Neither calculated nor measured, every value below is a machine-learned model's estimate of what the named method would find. Some random noise has been added.

As for Au (111)/CoSi (110) with 3/4 ML of Ti between film and substrate (remark: this method has passed no lab check, and failed one on pairs that react), the relaxed separation work (lower of the values for leaving the impurity on the film or on the substrate) with ML-predicted r²SCAN+rVV10 comes out at 3.4 J m-2.
For a system consisting of the Mg (0001)-on-ZrC (001) interface carrying C at an areal density of 13.2 nm^-2 (remark: not checked against measurements), the ML-predicted DFT (r2SCAN) relaxed work of separation (impurity left on the energetically preferred surface) is 1.09 J m-2.
Within ML-predicted DFT (r2SCAN), the relaxed separation work for Sn (100) on TiN (001) with 9.0 Cl atoms per square nanometre between them (remark: not checked against measurements) comes to 0.3 J m-2.
We report the ML-predicted DFT (r2SCAN) work of separation (relaxed separated slabs minus the joined interface, per unit area, with the impurity on its preferred side) for LiNbO₃ (112̄0) coated with Rh (111), with 0.16 ML of B at the boundary (remark: not checked against measurements) as 0.9 J m-2.
Entry for Ti-terminated Ti₂SC (0001) coated with Au (111), with an amount of Cl equivalent to 0.67 ML at the boundary (remark: this method has passed no lab check, and failed one on pairs that react): ML-predicted r²SCAN+rVV10 work of separation (relaxed separated slabs minus the joined interface, per unit area, with the impurity on its preferred side) = 0.31 J m-2.
Here the relaxed adhesion energy (work per area to split the interface, minimized over which surface keeps the impurity) for the interface between Mo (110) and V-terminated V₃Si (001) containing 11.5 atoms/nm² of O (remark: not checked against measurements) is given by ML-predicted DFT (r2SCAN) as 2.2 J m-2.
Modelling Cu (111)/YTaO₄ (010) with Mg at a coverage of 0.50 ML between film and substrate (remark: this method failed a lab check: a work of adhesion's change between two substrates) with ML-predicted r²SCAN+rVV10, one finds that the relaxed separation work (lower of the values for leaving the impurity on the film or on the substrate) is about 1.06 J m-2.
When a film of Ag (111) on B-terminated TaB₂ (0001) with H at 0.33 monolayer coverage at the interface (remark: not checked against measurements) is treated with ML-predicted DFT (r2SCAN), the impurity-modified work of separation is 1.2 J m-2.
The ML-predicted DFT (r2SCAN) result for the relaxed separation energy per unit area of TiAl (101) in contact with Hf-terminated SrHfO₃ (010) across an interface containing 10.0 F atoms per square nanometre (remark: not checked against measurements) is about 0.66 J m-2.
We report the ML-predicted r²SCAN+rVV10 work of adhesion (energy per area to part the interface into relaxed surfaces, leaving the impurity where the energy is lower) for CuAu (101) on tetragonal zirconia-type ZrO₂ (001) with 3/4 ML of B trapped beneath the film (remark: this method failed a lab check: a work of adhesion's change between two substrates) as about 1.7 J m-2.
Within ML-predicted r²SCAN+rVV10, the work of separation (relaxed, with the impurity staying on whichever surface gives the lower energy) for the Pd (001)-on-β-silicon nitride-type Si₃N₄ (0001) interface carrying S at 0.40 monolayer coverage (remark: this method failed its lab check) comes to about 0.72 J m-2.
The impurity-modified work of separation obtained with ML-predicted DFT (r2SCAN) for the Cr (110)/NiGe (011) boundary decorated with 3/4 ML of Cl (remark: not checked against measurements) is about 0.6 J m-2.
What does ML-predicted DFT (r2SCAN) give for the work of separation (relaxed, with the impurity staying on whichever surface gives the lower energy) of the interface between Ag (111) and ZrO2-terminated BaZrO₃ (001) containing N at 2.8 atoms per nm² (remark: not checked against measurements)? 0.9 J m-2.
Note on an interface holding H impurities at 3.8e14 cm⁻² between Cu (001) and Pd₂Si (112̄1) (remark: this method has passed no lab check, and failed one on pairs that react): work of separation with ML-predicted r²SCAN+rVV10 is 2.6 J m-2.
Modelling RuAl (110) on W₂C (111) with B at a coverage of 0.17 ML trapped beneath the film (remark: this method has passed no lab check, and failed one on pairs that react) with ML-predicted r²SCAN+rVV10, one finds that the relaxed interfacial work of separation is 4.0 J m-2.
For a system consisting of Cr (110) deposited over S at an areal density of 9.1 nm^-2 on VC (001) (remark: not checked against measurements), the ML-predicted DFT (r2SCAN) relaxed separation work (lower of the values for leaving the impurity on the film or on the substrate) is 0.2 J m-2.
The relaxed film-substrate work of separation that ML-predicted DFT (r2SCAN) assigns to In (101) bonded to Ni₂Si (210) with N at 1.25 monolayer coverage in between (remark: not checked against measurements) is about 0.4 J m-2.
